{"compound": "SrZn2CdO4", "space_group": "Pmn21", "system": "(010) surface", "method": "ML-r²SCAN", "surface energy [J/m2]": 0.73}
{"compound": "Ti3Ta6Si10O35", "space_group": "C2, No. 5", "method": "ML-r2SCAN+U", "energy of formation [eV/atom]": -3.04}